Surrogate-model predictions for real and hypothetical materials (not first-principles results)

We ran ML-r2SCAN+rVV10 on bilayer Bi2SeS2 (remark: this method failed a lab check) and found that its work of separation W_sep is 0.273 J/m2. We ran ML-r2SCAN on IrTi on an amorphous HfSiO4 substrate (remark: a learned potential made the glass; this method failed a lab check) and found that its effective work function (EWF) is 4.17 eV. We ran ML-r2SCAN on VPt on α-Ga2O3(0001) and found that its interface energy is 0.51 J/m2. We ran ML-HSE06 on As2CoO7Sn (Cmce) and found that its high-frequency dielectric constant ε_∞ is 3.66. We ran ML-r2SCAN on Au4Cd17Sr5Zn7 (P4/mmm) and found that its shear modulus is 20.6 GPa. We ran ML-r2SCAN with HSE06 band edges on Mg on Al's site in CuAlSeS (I212121) (in the growth that favours it most) (remark: further charges may be stable) and found that its defect formation energy E^f for a mid-gap Fermi level is -0.02 eV. When the SrTixGe1−xO3 (x = 0.75)/KTaO3 interface (substrate: LaGaO3(001)) is calculated with an ML model of a dielectric-dependent hybrid+SOC (remark: this method failed a lab check), the ΔE_v (first layer relative to the second layer) is 0.41 eV. When Sc0.58Si0.37Sr0.05Ox glass is calculated with ML-HSE06 (remark: a learned potential made the glass), the predicted band gap including tail states is 5.49 eV. When Sn(100) in contact with GaN(10−10) is calculated with ML-r2SCAN+rVV10 (remark: this method failed a lab check), the W_sep is 1.23 J/m2. We ran ML-r2SCAN on B12Ge9TiZr2 (C2/m) and found that its plasma energy is 3.40 eV. When NiGe on top of Ga2AsP(001) is calculated with ML-r2SCAN, the interface energy is 1.15 J/m2. We ran ML-r2SCAN on Ni–Ta–B glass (77 at.% Ni, 10 at.% Ta and 13 at.% B) (remark: a learned potential made the glass) and found that its E_form is -0.11 eV atom⁻¹.